Estimates for ideal, clean interfaces

Compound & Method & Remark & W_sep [J m-2] \\
\hline
MoSi2(001) on a triclinic HfZrO4(001) [baddeleyite (001)] substrate & estimated r2SCAN+rVV10 & this method failed a lab check: work of separation & 1.77 \\
P63/mmc Tb(0001) on P-3m1 Ho2O2Se(01-11) & estimated r2SCAN+rVV10 & this method failed a lab check: work of separation & 2.17 \\
PdGa(100) on a Rh(111) substrate & estimated r2SCAN+rVV10 & - & 3.47 \\
P63/mmc Zn(10-10) on I-42d AgInTe2(110) & estimated r2SCAN+rVV10 & this method failed a lab check: work of separation & 0.64 \\
R-3 Mo3Te4(01-12) on Pm-3m YZn(110) & estimated r2SCAN+rVV10 & - & 1.61 \\
Li(110) on Si-ended V3Si(111) (A15 structure) & estimated r2SCAN+rVV10 & this method has passed no lab check, and failed one on pairs that react & 2.1 \\
Hf5Ge3(0001) on a rhombohedral InSe(0001) substrate & estimated r2SCAN+rVV10 & this method failed a lab check: work of separation & 2.06 \\
BaZrO3(110) on an Y2Ti2O7(110) substrate & estimated r2SCAN+rVV10 & - & 1.51 \\
CoGe2(110) on a SiGe(110) substrate & estimated r2SCAN+rVV10 & this method failed a lab check: work of separation & 2.27 \\
Pnnm CuSe2(001) on Pbam Ru5Si3(100) & estimated r2SCAN+rVV10 & - & 2.79 \\
Nb3Se4(10-10) on a Mo5Si3(101) substrate & estimated r2SCAN+rVV10 & - & 2.37 \\
Al(111) deposited on Cu2O(111) & estimated r2SCAN+rVV10 & this method failed a lab check: a work of adhesion's change between two substrates & 2.04 \\
Fm-3m CaS(100) on I4/mcm SrS2(112) & estimated r2SCAN+rVV10 & - & 0.51 \\
P63/mmc C(0001) on R-3c Zr3O(0001) & estimated r2SCAN+rVV10 & - & 1.51 \\
Ir(111) deposited on TiAl-terminated Ti3AlN(001) & estimated r2SCAN+rVV10 & this method has passed no lab check, and failed one on pairs that react & 5.02 \\
Ta3AlC2(0001) on a Ga(111) substrate & estimated r2SCAN+rVV10 & - & 3.54 \\
ZnF2(110) on a Ca4As2O(001) substrate & estimated r2SCAN+rVV10 & - & 1.01 \\
Pnma SrCaSi(100) on P42/mnm CoF2(100) & estimated r2SCAN+rVV10 & - & 1.64 \\
I4/mmm ZrH2(101) on Cmcm ScGe2(010) & estimated r2SCAN+rVV10 & - & 2.43 \\
Ag(111) on LaInO3(001) (orthorhombic perovskite structure) & estimated r2SCAN+rVV10 & this method failed a lab check: a work of adhesion's change between two substrates & 0.97 \\
Nb3Pt(110) on an YAg(110) substrate & estimated r2SCAN+rVV10 & - & 3.5 \\
Hf5Al3N(10-11) on a Fe(110) substrate & estimated r2SCAN+rVV10 & - & 3.54 \\
Ni2In3(10-10) on a Mo2N(001) substrate & estimated r2SCAN+rVV10 & - & 2.55 \\
Mo2C(101) on a t-ZrO2(101) substrate & estimated r2SCAN+rVV10 & this method failed a lab check: work of separation & 1.93 \\
ThRh3(110) on a rhombohedral BaTiO3(11-20) substrate & estimated r2SCAN+rVV10 & this method failed a lab check: work of separation & 1.96 \\
Cr3C2(001) on a HoN(100) substrate & estimated r2SCAN+rVV10 & this method failed a lab check: work of separation & 2.72 \\
Cs2S3(110) on a PtS2(0001) substrate & estimated r2SCAN+rVV10 & - & 0.25 \\
NiCl2(0001) on a BaF2(111) substrate & estimated r2SCAN+rVV10 & - & 0.25 \\
TiTc(111) on a HfS2(0001) substrate & estimated r2SCAN+rVV10 & this method failed a lab check: work of separation & 1.96 \\
Fm-3m Ca(111) on Im-3m Cr(100) & estimated r2SCAN+rVV10 & - & 1.69 \\
CaTi2O4(001) on a rock-salt NbN(100) substrate & estimated r2SCAN+rVV10 & - & 1.74 \\
Al(111) deposited on Sn-terminated CaSnO3(010) & estimated r2SCAN+rVV10 & this method failed a lab check: a work of adhesion's change between two substrates & 2.41 \\